Calculated results with some random noise added

We ran approximate hybrid DFT (HSE06) on a nearest-neighbor C_S–Re_Mo pair in molybdenite (MoS₂) (P6₃/mmc, hexagonal) (remark: the donor level of Re_Mo is probably too deep) and found that its E_bind for neutral defects (> 0 is attractive) is 1 eV. When a nearest-neighbor Ga_Al–Cuᵢ pair in alpha-Al₂O₃ (R3̄c, rhombohedral) is calculated with approximate hybrid DFT (HSE06), the E_bind for (Ga_Al–Cuᵢ)⁺ from Ga_Al⁰ + Cuᵢ⁺ (> 0 is attractive) is -0.1 eV.